Estimates for ideal, clean interfaces

## Pmn2_1 Te2SO7(010)/Fm-3m AgBr(100) stack
ML-predicted r2SCAN+rVV10 results
interface separation energy: 0.16 J/m²

## P4/mmm MnIr(112)/I4/mmm Pt2Si(101) stack
ML-predicted r2SCAN+rVV10 results
interface separation energy: 3.44 J/m²

## Pm-3m SrTiO3(110)/R-3 MnTiO3(01-12) stack
ML-predicted r2SCAN+rVV10 results
interface separation energy: 1.41 J/m²

## P-3m1 CaI2(0001)/Cmcm AgCuS(001) stack
ML-predicted r2SCAN+rVV10 results
interface separation energy: 0.23 J/m²

## P2_1/m ZrTe3(001)/Pnnm CaCl2(110) stack
ML-predicted r2SCAN+rVV10 results
remark: this method failed a lab check: work of separation
interface separation energy: 0.21 J/m²

## Pnnm FeAs2(010)/Pc Ag2ZnSiO4(010) stack
ML-predicted r2SCAN+rVV10 results
interface separation energy: 1.05 J/m²

## Pb(111)/N-terminated Ti3AlN(111) stack
ML-predicted r2SCAN+rVV10 results
remark: this method has passed no lab check, and failed one on pairs that react
work of interfacial separation per unit area: 1.26 J/m²

## Cmcm ZrSi2(001)/I4_1md NbP(001) stack
ML-predicted r2SCAN+rVV10 results
interface separation energy: 3.65 J/m²